Estimated by a model fitted to DFT

When the C15 YPt2 (100)/tetragonal AlInP2 (112) [zincblende (110)] interface is calculated with ML-predicted r2SCAN+rVV10 (remark: this method failed a lab check: work of separation), the ideal work of separation (W_sep) is 2.16 J m-2.
When the triclinic CaGe2O5 (100)/tetragonal WO3 (001) interface is calculated with ML-predicted r2SCAN+rVV10, the ideal work of separation (W_sep) is 0.71 J m-2.